This document contains no calculations or measurements, only machine-learned estimates of what each named method would give. Some random noise has been added.

For a system consisting of the 1NN complex of the Al interstitial with one Zr atom in an interstitial position in SiGe, the ML-HSE06 pairing energy (isolated neutral defects minus neutral pair, positive if bound) is 1.3 eV.
According to ML-HSE06, the binding energy for a pair of adjacent defects in SiGe, ordered as zinc blende (the real alloy is random) comprising an extra Al atom between lattice sites and Se occupying one Si site (remark: all defects neutral) equals about 1.8 eV.
The entry for the Fe_i defect immediately neighbouring Pt at an interstitial site in ZnS (F-43m) records the ML-HSE06 pair binding strength (energy by which the neutral pair lies below its separate neutral constituents) as 2.0 eV.
Question: For the Ir(111)/fluorite-type SrF2(110) interface with O at 1/4 monolayer coverage (remark: not checked against measurements), what is the work of separation in ML-r2SCAN? Answer: about 0.2 J/m².
When the defect in Ge made by adding Cl at an interstitial site to a vacant site bordered by three Be in substitutional positions is treated with ML-HSE06, the interstitial binding energy (relative to the existing neutral cluster and a distant neutral interstitial, positive if bound) is 5.1 eV.
According to ML-r2SCAN, the separation energy per unit area (after relaxation, impurity kept on the side that minimizes the energy) for the Ir(111)-on-Pd2Si(11-21) (Fe2P structure) interface carrying 3.8 atoms/nm² of Zr (remark: not checked against measurements) equals 3.0 J/m2.
At the ML-HSE06 level, the pairing energy (isolated neutral defects minus neutral pair, positive if bound) for one Sb atom in place of a host Mo atom with the Li adatom as its nearest neighbour in monolayer MoSe2 is 2.06 eV.
At the ML-HSE06 level, the trap binding energy (last interstitial only, all species neutral, positive if trapped) for silicon containing the Pt_i defect attached to a cluster of four B substituted next to a vacancy is about 3.69 eV.
Density functional theory with ML-r2SCAN puts the best-site segregation energy for the La/SiGe(001) heterointerface hosting In on the Si sublattice (remark: an idealized interface) at about -1.5 eV.
The ML-HSE06 prediction for the neutral-state binding energy of substitutional Si on the O site next to a single Zr interstitial in SnO2 (P42/mnm) is -0.3 eV.
The dopant segregation energy (positive if the dopant prefers the semiconductor interior to every interface site) for an extra N atom between lattice sites placed at the Re (hcp)-on-SiGe(110) interface (remark: an idealized interface), according to ML-r2SCAN, is -1.5 eV.
Next is the Zn_Si substitutional defect at the interface of SiGe(110) with an overlayer of Zr2Si (remark: an idealized interface), where ML-r2SCAN puts the minimum segregation energy (interface minus semiconductor interior, at the most favourable site) at -1.3 eV.
The relaxed work of adhesion that ML-r2SCAN+rVV10 assigns to the interface between Rh(111) and Li2CO3(001) (zabuyelite structure) containing 6.1 atoms/nm² of O (remark: this method failed a lab check: a work of adhesion's change between two substrates) is 0.7 J/m2.
